Estimated by a model fitted to DFT

{"compound": "film of orthorhombic Cu3Sn (001) on rhombohedral Ge4As2Te7 (0001)", "method": "ML-estimated r2SCAN+rVV10", "remark": "this method failed a lab check: work of separation", "work of separation [J/m²]": 0.5}